Machine-learning estimates, not calculations

| Formula | Space group | System | Theory | Migration barrier [eV] |
|---|---|---|---|---|
| ZnSe | F-43m | Hf migration by the vacancy mechanism, zinc-blende, on Zn's site, paired with a vacancy of Zn, charge -1 | ML-estimated HSE06 | 1.67 |
| InGaAs2 | P-4m2 | Pd migration by the interstitial mechanism, ordered zinc-blende, charge +2 | surrogate r2SCAN | 0.51 |
| garnet Y3Al5O12 | - | diffusion of interstitial palladium, +1 charge state | surrogate r2SCAN | 0.54 |
| SrTiO3 | I4/mcm | F migration by the vacancy mechanism, tetragonal, on O's site, paired with a vacancy of O, charge +3 | ML-predicted r2SCAN | 0.78 |